Estimates for ideal, clean interfaces

According to estimated r²SCAN+rVV10, hafnium tritelluride (001)/copper tungsten sulfide (001) (remark: this method failed a lab check: work of separation) has a work of separation of 0.29 J/m².
At the estimated r²SCAN+rVV10 level, Pnma TiSi(210) on Pm-3m LiTl(110) shows a work of separation of 1.52 J/m².
According to estimated r²SCAN+rVV10, platinum dioxide (010)/yttrium phosphate (100) has a work of separation of 0.41 J/m².
At the estimated r²SCAN+rVV10 level, Ce(111) on O-ended PtCoO2(0001) (delafossite structure) (remark: this method has passed no lab check, and failed one on pairs that react) shows a work of separation of 5 J/m².
According to estimated r²SCAN+rVV10, strontium disulfide (001)/sodium telluride (111) has a work of separation of 0.28 J/m².
At the estimated r²SCAN+rVV10 level, CuMnAs (100)/Zr₃AlN (001) shows a work of separation of 2.76 J/m².
According to estimated r²SCAN+rVV10, Fddd TiSi2(001) on P-31m Ta2N(10-10) has a work of separation of 3.78 J/m².
According to estimated r²SCAN+rVV10, a beryllium (0001)/Ca-terminated calcium stannate (010) (orthorhombic perovskite type) stack (remark: this method failed a lab check: a work of adhesion's change between two substrates) has a work of separation of 1.48 J/m².
At the estimated r²SCAN+rVV10 level, chromium aluminum carbide (0001)/Ta₃Al₂C (100) shows a work of separation of 4.87 J/m².
At the estimated r²SCAN+rVV10 level, digallium pentatelluride (100)/AgScSe₂ (101̄0) shows a work of separation of 0.29 J/m².
According to estimated r²SCAN+rVV10, barium zinc oxysulfide (010)/rubidium oxide (111) has a work of separation of 0.28 J/m².
At the estimated r²SCAN+rVV10 level, scandium monoselenide (100)/Ni₃Sn₄ (001) shows a work of separation of 1.31 J/m².